ML estimates

Q: What does ML-r²SCAN + SOC give for Tc₂MgO₈ [P3̄m1]?
A: The valence spin splitting is 0.00 meV.

Task: estimate the ML-r²SCAN and HSE06 result for Mo₂Be₃O₉ [Pnma].
Answer: strongest infrared line 874 cm-1